Surrogate-model predictions (not simulated directly)

crystal  theory  remark  hole barrier from the first layer into the second [eV]
interface of Y0.5Bi0.5GaO3 with AgTa0.25Sb0.75O3, strained to SrTiO3 (001)  an ML model of a dielectric-dependent hybrid+SOC  this method failed a lab check  0.46
interface of SrTiO3 with La0.5Bi0.5ScO3, strained to GdScO3 (001)  an ML model of a dielectric-dependent hybrid+SOC  this method failed a lab check  -0.54
interface of BiLuO3 with BaSnO3, strained to LaScO3 (001)  an ML model of a dielectric-dependent hybrid+SOC  this method failed a lab check  1.61
interface of β-Al0.75In0.5Ga0.75O3 with β-AlIn0.5Ga0.5O3, strained to β-In0.5Al1.5O3 (010)  an ML model of a dielectric-dependent hybrid+SOC  this method failed a lab check  0.10
β-Al1.5In0.5O3/β-Ga2O3 on β-Al0.5Ga1.5O3(001)  an ML model of a dielectric-dependent hybrid+SOC  this method failed a lab check  -0.21
interface of K0.5Na0.5TaO3 with BiAl0.5Y0.5O3, strained to Ba0.5Sr0.5TiO3 (001)  an ML model of a dielectric-dependent hybrid+SOC  this method failed a lab check  -0.69
interface of SrSnO3 with Sr0.5Pb0.5Zr0.75Sn0.25O3, strained to SrSnO3 (001)  an ML model of a dielectric-dependent hybrid+SOC  this method failed a lab check  -1.38
interface of β-Al0.75In0.5Ga0.75O3 with β-Al0.75In0.25GaO3, strained to β-AlGaO3 (010)  an ML model of a dielectric-dependent hybrid+SOC  this method failed a lab check  0.06
interface of LaAl0.75In0.25O3 with KTaO3, strained to SrTiO3 (001)  an ML model of a dielectric-dependent hybrid+SOC  this method failed a lab check  0.14
La0.5Y0.5Al0.25In0.75O3/SrSn0.75Ti0.25O3 on Ba0.5Pb0.5TiO3(001)  an ML model of a dielectric-dependent hybrid+SOC  this method failed a lab check  0.60
PbZr0.75Ge0.25O3/La0.5Y0.5LuO3 on SrZr0.5Sn0.5O3(001)  an ML model of a dielectric-dependent hybrid+SOC  this method failed a lab check  0.15
interface of β-Al0.25In0.25Ga1.5O3 with β-(In0.125Ga0.875)2O3, strained to β-Al0.5Ga1.5O3 (001)  an ML model of a dielectric-dependent hybrid+SOC  this method failed a lab check  0.00